Properties predicted by machine learning (not first-principles results):

Compound  Symmetry  Theory  Heat of formation [eV atom⁻¹]
hexagonal Ir4Ge3Al  P-6m2, no. 187  ML-r²SCAN  -0.42
tetragonal Zn18Ga2AgAu6  I41/amd, no. 141  ML-r²SCAN  -0.12
monoclinic ScGeO3  P21/c, no. 14  ML-r²SCAN  -2.71
trigonal Y2Pd6Si  P-3m1, no. 164  ML-r²SCAN  -0.88
tetragonal Hf3In  P42/n, no. 86  ML-r²SCAN+rVV10  -0.14
tetragonal CaLu3Pd2  P4/mmm, no. 123  ML-r²SCAN  -0.58
orthorhombic SrCu2BO4  Amm2, no. 38  ML-r²SCAN  -1.90
CdSn4Se5  P3m1  ML-PBEsol  -0.41